Estimated by a model fitted to DFT

compound & functional & remark & result \\
\hline
cubic lead(111)/orthorhombic barium carbonate (001) interface & surrogate r²SCAN+rVV10 & this method failed a lab check: work of separation & work of separation (WoS) 0.3 J m-2 \\
P63/mmc Dy(10-10) on Pm-3m RuAl(110) & surrogate r²SCAN+rVV10 & - & work of separation (WoS) 3.4 J m-2 \\
tin dioxide (100)–silver(001) interface & surrogate r²SCAN+rVV10 & this method failed a lab check: a work of adhesion's change between two substrates & interfacial cleavage energy 1 J m-2 \\
cubic tantalum carbide (100)/tetragonal tin dioxide (100) interface & surrogate r²SCAN+rVV10 & this method failed a lab check: work of separation & work of separation (WoS) 1.8 J m-2 \\
C2/m HgCdO2(100) on Pnnm RuSb2(101) & surrogate r²SCAN+rVV10 & - & work of separation (WoS) 1.4 J m-2 \\
orthorhombic zirconium monogermanide (010)/rhombohedral Ag₃AsSe₃(11-20) interface & surrogate r²SCAN+rVV10 & this method failed a lab check: work of separation & work of separation (WoS) 1.6 J m-2 \\
cubic LuRh₂(100)/cubic holmium monosulfide (100) interface & surrogate r²SCAN+rVV10 & - & work of separation (WoS) 2.3 J m-2 \\
tetragonal KInTe₂(110)/hexagonal SrCuAs(10-12) interface & surrogate r²SCAN+rVV10 & - & work of separation (WoS) 1 J m-2 \\